Surrogate-model predictions

[ML-estimated r²SCAN+rVV10] film of R-3c Fe2O3(01-12) on I-42d AgGaTe2(110): work of separation = 0.42 J/m²
[ML-estimated r²SCAN+rVV10] film of P63/mmc Re(10-11) on I4/mcm Hf2Ge(101): work of separation = 4.99 J/m²
[ML-estimated r²SCAN+rVV10] film of Pmmm KAuO2(010) on Fm-3m Rb2Te(110): work of separation = 0.24 J/m²
[ML-estimated r²SCAN+rVV10] film of P63/mmc NiSb(10-11) on Pnnm CrB4(100): work of separation = 3.89 J/m²
[ML-estimated r²SCAN+rVV10] film of Cmcm ScSi(111) on Cc Cu2SiSe3(010) (remark: this method failed a lab check: work of separation): work of separation = 1.52 J/m²
[ML-estimated r²SCAN+rVV10] film of R-3 CrGeTe3(0001) on Fm-3m Cs2GeF6(111): work of separation = 0.18 J/m²
[ML-estimated r²SCAN+rVV10] film of P-3m1 Hf2N2S(0001) on Cmcm CsCuO(110): work of separation = 0.4 J/m²
[ML-estimated r²SCAN+rVV10] film of Pnma NiSi(111) on R-3 CaMgC2O6(21-34) (remark: this method failed a lab check: work of separation): work of separation = 0.99 J/m²
[ML-estimated r²SCAN+rVV10] P4/mmm MnPt(001) on R-3m CuCrO2(1-102) (remark: this method failed a lab check: work of separation): work of separation = 1.85 J/m²
[ML-estimated r²SCAN+rVV10] film of F-43m NiMnSb(111) on P63mc Ru7B3(0001): work of separation = 4.43 J/m²
[ML-estimated r²SCAN+rVV10] film of P6422 TaSi2(10-10) on Im-3m Fe(110): work of separation = 3.96 J/m²
[ML-estimated r²SCAN+rVV10] Pt(001) on C-ended W2C(110) (ζ-Fe2N structure) (remark: this method has passed no lab check, and failed one on pairs that react): work of separation = 3.95 J/m²
[ML-estimated r²SCAN+rVV10] film of Pm-3m YB6(111) on Pm-3m ScAl3(100): work of separation = 2.09 J/m²
[ML-estimated r²SCAN+rVV10] film of Pm-3n V3Ge(100) on Cmcm MgTi2O5(001) (remark: this method failed a lab check: work of separation): work of separation = 2.37 J/m²
[ML-estimated r²SCAN+rVV10] Pnma SrHfO3(101) on Ibam SiS2(010): work of separation = 0.42 J/m²
[ML-estimated r²SCAN+rVV10] P-3m1 CaMg2Bi2(0001) on R-3m Bi2Te2S(0001): work of separation = 0.38 J/m²
[ML-estimated r²SCAN+rVV10] film of R-3m SrSn2As2(0001) on R-3m KLaTe2(01-12) (remark: this method failed a lab check: work of separation): work of separation = 0.27 J/m²
[ML-estimated r²SCAN+rVV10] Pm-3m MgAu(100) on P4/mmm TiAl(101): work of separation = 2.74 J/m²
[ML-estimated r²SCAN+rVV10] film of Pm-3m NbIr3(110) on Pm-3m ErMg(110): work of separation = 4.9 J/m²
[ML-estimated r²SCAN+rVV10] film of F-43m BAs(111)A on R-3m Ba2NF(0001): work of separation = 0.77 J/m²
[ML-estimated r²SCAN+rVV10] KMgF3(110) (cubic perovskite structure) covered by Ce(111) (remark: this method failed a lab check: a work of adhesion's change between two substrates): work of separation = 0.83 J/m²
[ML-estimated r²SCAN+rVV10] film of P42/mmc PtS(110) on I-42d CuBSe2(101): work of separation = 1.46 J/m²
[ML-estimated r²SCAN+rVV10] film of Fm-3m Pb(100) on Fm-3m Fe3Al(110): work of separation = 1.8 J/m²
[ML-estimated r²SCAN+rVV10] Fm-3m Ir(100) on Pnma SrTa2O6(001) (remark: this method failed a lab check: work of separation): work of separation = 1.46 J/m²